Estimated by a model fitted to DFT

surrogate HSE06 run on 4H-SiC, Sn_C-Cr_i pair finished: stabilization energy of the pair in Sn_C(0) + Cr_i(+1) → Sn_C–Cr_i(+1) = 0.45 eV
ML-HSE06 run on w-AlN, Li on Al's site next to interstitial Ni (remark: shallow levels aren't counted) finished: (-1/-2) level measured from the valence band maximum = 4.04 eV
surrogate HSE06 run on In0.5Ga0.5As, with In and Ga in alternate (001) planes (the real alloy is mostly random), Re_In-S_As complex finished: fixed-charge binding energy (q = +1) = 0.21 eV
ML-predicted HSE06 run on baddeleyite (ZrO2), interstitial Be next to interstitial H (remark: shallow levels aren't counted) finished: transition level for +3/+1 relative to the VBM = 3.25 eV